# Surrogate-model predictions for real and hypothetical materials (not simulated directly)

When Sc2Fe21B6 (Fm-3m, #225) is calculated with ML-r²SCAN, the estimated band gap Eg is 0.00 eV.
We ran ML-r²SCAN on MgNiO2 (P4/nmm, #129) and found that its estimated band gap Eg is 2.66 eV.
When Cd4Sc6PoO12 (I-43m) is calculated with ML-r²SCAN, the estimated band gap Eg is 2.26 eV.
When YGaSb2 (P4/mmm, #123) is calculated with ML-r2SCAN+rVV10, the estimated band gap Eg is 0.00 eV.
We ran ML-r²SCAN on CsZn2GeP3 (P-42_1m, #113) and found that its estimated band gap Eg is 0.08 eV.
When K3Na9U16O48 (R-3m, #166) is calculated with ML-TASK, the estimated band gap Eg is 0.77 eV.
When Zn3FeSe4 (P-43m, #215) is calculated with ML-r²SCAN, the estimated band gap Eg is 0.67 eV.
We ran ML-r2SCAN+rVV10 on RbAgHfSe3 (P1, #1) and found that its estimated band gap Eg is 1.08 eV.